Machine-learning estimates, not calculations

## cubic InP [F-43m], diffusion of the Al_{In}-V_{In} complex, zinc-blende, 3- charge state
surrogate HSE results
migration barrier: 2.25 eV

## hexagonal AlN [P63mc], interstitial Hf (Hf_{i}) diffusion, wurtzite, 4+ charge state
ML-estimated r²SCAN results
migration barrier: 1.94 eV

## tetragonal InGaAs2 [P-4m2], interstitial Ag (Ag_{i}) diffusion, ordered zinc-blende, 2+ charge state
surrogate HSE results
migration barrier: 0.61 eV

## trigonal GeO2 [P3121], diffusion of the I_{O}-V_{O} complex, α-quartz, 1+ charge state
ML-estimated HSE results
migration barrier: 3.69 eV

## cubic SiC [F-43m], diffusion of the H_{C}-V_{C} complex, 3C, 1+ charge state
ML-predicted r²SCAN results
migration barrier: 2.89 eV

## tetragonal HfSiO4 [I41/amd], interstitial Ar (Ar_{i}) diffusion, zircon-type, neutral charge state
ML-r²SCAN results
migration barrier: 0.17 eV

## cubic GaAs [F-43m], interstitial P (P_{i}) diffusion, zinc-blende, 3+ charge state
ML-estimated r²SCAN results
migration barrier: 1.25 eV

## monoclinic HfO2 [P21/c], interstitial Ru (Ru_{i}) diffusion, monoclinic, 1+ charge state
estimated r²SCAN results
migration barrier: 3.1 eV

## hexagonal ZnO [P63mc], interstitial Ni (Ni_{i}) diffusion, wurtzite, neutral charge state
surrogate r²SCAN results
migration barrier: 0.76 eV

## hexagonal BeO [P63mc], interstitial Pd (Pd_{i}) diffusion, wurtzite, 2+ charge state
ML-estimated r²SCAN results
migration barrier: 1.53 eV

## cubic CoSi2 [Fm-3m], diffusion of the C_{Co}-V_{Co} complex, fluorite-type
ML-predicted r²SCAN results
migration barrier: 2.78 eV

## La2O3 [P-3m1], Zr migration by the interstitial mechanism, hexagonal, charge +2
ML-r²SCAN results
migration barrier: 1.59 eV